{"formula": "Zr3Ni5", "sg": "Cmcm", "xc": "ML-r2SCAN", "modulus of elasticity [GPa]": 94}
{"formula": "SrMo4O8(PO4)2", "sg": "I-42m", "case": "O vacancy, in the growth that favours it most", "xc": "ML-r2SCAN with HSE06 band edges", "remark": "further charges may be stable", "defect formation energy at the valence band maximum (q = -1) [eV]": 4.54}